Machine-learning estimates, not calculations

a film of orthorhombic SrZrO3(010) on rhombohedral NaInSe2(10-14) was studied in ML-estimated r2SCAN+rVV10, where its interfacial work of separation equals 1.05 J m⁻².